WSeO (P-6m2), W vacancy / ML-r2SCAN+rVV10 with HSE06 band edges (remark: further charges may be stable) / acceptor ionization energy (0/−1) 0.8 eV
TaAlCaO$_{5}$ (#15), Li dopant on a Ca site / ML-DD-RSH-CAM (remark: further charges may be stable) / acceptor ionization energy (0/−1) 2.2 eV
Ir2AgSn4 (R-3m), (02-21) surface / ML-RPBE / RPBE ΔE$_{ads}$(*C) 3.5 eV
Zn$_{2}$Pt$_{2}$MgSr (#164), (10-11) surface / ML-RPBE / RPBE ΔE$_{ads}$(*O) -0.4 eV
Cu$_{2}$K$_{4}$O$_{3}$ (#8) / ML-r2SCAN+U / CBM effective mass 0.9 mₑ
Si(001) with a TaPd$_{2}$ overlayer, with Ga segregated at the interface / ML-r2SCAN meta-GGA / interface energy E$_{int}$ 0.2 J/m²
Hg$_{4}$Zn$_{2}$GeTe$_{6}$Se (#9) / ML-r2SCAN meta-GGA / static relative permittivity 23
a-Te$_{0.55}$Y$_{0.36}$Ti$_{0.09}$O$_{1.108}$N$_{0.475}$ / an ML model of a learned potential / dens. 5.0 g/cm³